rhombohedral AgNiF$_3$ (R$\bar{3}$) was studied in ML-r2SCAN+U, where its arithmetic mean of the phonon frequencies equals 230 1/cm.

Within ML-r2SCAN+rVV10, trigonal ordered MgTe$_{0.5}$S$_{0.5}$ (P3m1) is found to have an arithmetic mean of the phonon frequencies of 199 1/cm.